Machine-learning estimates, not calculations

{"formula": "θ-Al2O3", "case": "vacancy of O next to interstitial Cr", "xc": "ML-estimated HSE06", "reaction energy gain for v_O(+1) + Cr_i(+1) → v_O–Cr_i(+2) [eV]": 0.94}
{"formula": "wurtzite GaN", "case": "C_N substitution paired with Ga at a N site", "xc": "ML-HSE06", "energy released by the reaction C_N(-1) + Ga_N(-1) → C_N–Ga_N(-2) [eV]": -0.08}
{"formula": "cuprite Cu2O", "case": "nearest-neighbour pair of Be occupying one Cu site and C occupying one O site", "xc": "estimated HSE06", "binding energy evaluated at the conduction band's bottom [eV]": 1.05}
{"formula": "4H-SiC", "sg": "P63mc", "case": "Ga on Si's site next to K on C's site", "xc": "ML-HSE06", "reaction energy gain for Ga_Si(-1) + K_C(-1) → Ga_Si–K_C(-2) [eV]": 0.12}
{"formula": "wurtzite AlN", "case": "single Si atom replacing Al with the Mn-on-Al substitution as its nearest neighbour", "xc": "surrogate HSE06", "binding energy (positive if they attract) (Mn_Al(+1) + Si_Al(+1) → Mn_Al–Si_Al(+2)) [eV]": -0.41}
{"formula": "diamond-cubic Ge", "sg": "Fd-3m", "case": "Te occupying one Ge site paired with the Si_Ge substitutional defect at nearest-neighbour distance", "xc": "ML-HSE06", "binding energy at E_F = the conduction band's bottom [eV]": -0.08}
{"formula": "polar orthorhombic HfO2", "case": "Cd_Hf-W_Hf pair", "xc": "surrogate HSE06", "fixed-charge binding energy (q = -3) [eV]": -0.13}
{"formula": "HfZrO4", "sg": "Pc", "case": "O vacancy paired with interstitial Mn, an ordered alloy", "xc": "ML-predicted HSE06", "association energy for v_O(+2) + Mn_i(+5) → v_O–Mn_i(+7) [eV]": -0.6}